Estimates for ideal, clean interfaces

V(110) (Im3̄m) with an YZn(111) (Pm3̄m) overlayer by ML-estimated r2SCAN+rVV10 => work of interfacial separation 3.26 J/m^2
ZrC(100) (Fm3̄m) with an AlTi₄N₃(0001) (P6₃/mmc) overlayer by ML-estimated r2SCAN+rVV10 => work of interfacial separation 3.73 J/m^2
ZrC(100) (Fm3̄m) with a Pt(100) (Fm3̄m) overlayer by ML-estimated r2SCAN+rVV10 => work of interfacial separation 3.97 J/m^2
WS₂(0001) (P6₃/mmc) with a Bi₂SiO₅(100) (Cmc2₁) overlayer by ML-estimated r2SCAN+rVV10 => work of interfacial separation 0.26 J/m^2
Ni₂Si(101) (Pnma) with a ZrS(001) (P4/nmm) overlayer by ML-estimated r2SCAN+rVV10 => work of interfacial separation 1.42 J/m^2
BN(110) (F4̄3m) with an Y₅Ge₃(101̄0) (P6₃/mcm) overlayer by ML-estimated r2SCAN+rVV10 (remark: this method failed a lab check: work of separation) => work of interfacial separation 1.83 J/m^2
SiS₂(010) (Ibam) with a CuAl(001) (C2/m) overlayer by ML-estimated r2SCAN+rVV10 (remark: this method failed a lab check: work of separation) => work of interfacial separation 0.56 J/m^2
CuAu(101) on NiSi(111) (MnP structure) by ML-estimated r2SCAN+rVV10 (remark: this method has passed no lab check, and failed one on pairs that react) => work of separation (WoS) 2.66 J/m^2
Ca(001) deposited on LiYF₄(101) (scheelite structure) by ML-estimated r2SCAN+rVV10 (remark: this method failed a lab check: a work of adhesion's change between two substrates) => work of separation (WoS) 0.61 J/m^2
P63/mmc MnSb(10-10) on P21/c As2S3(010) by ML-estimated r2SCAN+rVV10 (remark: this method failed a lab check: work of separation) => work of interfacial separation 0.85 J/m^2
Nb₃Sn(100) (Pm3̄n) with a Cu(100) (Fm3̄m) overlayer by ML-estimated r2SCAN+rVV10 => work of interfacial separation 3.15 J/m^2
Ni(001) deposited on ZnGa₂O₄(001) (spinel structure) by ML-estimated r2SCAN+rVV10 (remark: this method failed a lab check: a work of adhesion's change between two substrates) => work of separation (WoS) 1.73 J/m^2
MgTe(112̄0) (P6₃mc) with a TiO₂(112) (I4₁/amd) overlayer by ML-estimated r2SCAN+rVV10 => work of interfacial separation 0.78 J/m^2
Fd-3m YIr2(100) on Pm-3m TiRu(111) by ML-estimated r2SCAN+rVV10 => work of interfacial separation 4.1 J/m^2
HfO₂(210) (Pca2₁) with a TaO₂(101) (P4₂/mnm) overlayer by ML-estimated r2SCAN+rVV10 (remark: this method failed a lab check: work of separation) => work of interfacial separation 2.3 J/m^2
BaI₂(100) (Pnma) with a Ca₃Ti₂O₇(100) (Cmc2₁) overlayer by ML-estimated r2SCAN+rVV10 => work of interfacial separation 0.34 J/m^2
Im-3m Cr(110) on F-43m InP(110) by ML-estimated r2SCAN+rVV10 (remark: this method failed a lab check: work of separation) => work of interfacial separation 2.47 J/m^2
BaGeO₃(001) (P2₁2₁2₁) with a TiRu(110) (Pm3̄m) overlayer by ML-estimated r2SCAN+rVV10 (remark: this method failed a lab check: work of separation) => work of interfacial separation 1.17 J/m^2
Pt(111) (Fm3̄m) with a ScAl₃(111) (Pm3̄m) overlayer by ML-estimated r2SCAN+rVV10 => work of interfacial separation 4.7 J/m^2
InSe(0001) (R3m) with an Y₄C₅(110) (Pbam) overlayer by ML-estimated r2SCAN+rVV10 (remark: this method failed a lab check: work of separation) => work of interfacial separation 0.89 J/m^2
Li₂O(111) (Fm3̄m) with a HfSe₂(0001) (P3̄m1) overlayer by ML-estimated r2SCAN+rVV10 => work of interfacial separation 0.38 J/m^2
MoTe₂(0001) (P6₃/mmc) with an Ac(111) (Fm3̄m) overlayer by ML-estimated r2SCAN+rVV10 (remark: this method failed a lab check: work of separation) => work of interfacial separation 1.11 J/m^2
Y₃Ge₅(001) (Fdd2) with a Ta₂C(0001) (P3̄m1) overlayer by ML-estimated r2SCAN+rVV10 => work of interfacial separation 3.59 J/m^2
Ca(111) deposited on RuO₂(101) (rutile structure) by ML-estimated r2SCAN+rVV10 (remark: this method has passed no lab check, and failed one on pairs that react) => work of separation (WoS) 3.43 J/m^2
Ag(111) (Fm3̄m) with a MoB₂(101̄1) (R3̄m) overlayer by ML-estimated r2SCAN+rVV10 => work of interfacial separation 2.46 J/m^2
CoAl(100) (Pm3̄m) with a Cr₅B₃(001) (I4/mcm) overlayer by ML-estimated r2SCAN+rVV10 => work of interfacial separation 6.61 J/m^2
I4/mmm Mn2Au(001) on C2/c Pd5B2(201) by ML-estimated r2SCAN+rVV10 => work of interfacial separation 3.31 J/m^2
Ta₂C(101̄0) (P3̄m1) with a Ni₃Se₂(101̄1) (R32) overlayer by ML-estimated r2SCAN+rVV10 => work of interfacial separation 3.6 J/m^2
SrSn(010) (Cmcm) with a CrO₂(110) (P4₂/mnm) overlayer by ML-estimated r2SCAN+rVV10 => work of interfacial separation 2.22 J/m^2
ZnAs₂(100) (P2₁/c) with a Ba₂NF(101̄4) (R3̄m) overlayer by ML-estimated r2SCAN+rVV10 => work of interfacial separation 1.05 J/m^2
P63/m Ti3Se4(10-10) on Fm-3m Au(110) by ML-estimated r2SCAN+rVV10 => work of interfacial separation 1.58 J/m^2
KI(100) (Fm3̄m) with an Ir(110) (Fm3̄m) overlayer by ML-estimated r2SCAN+rVV10 (remark: this method failed a lab check: work of separation) => work of interfacial separation 0.73 J/m^2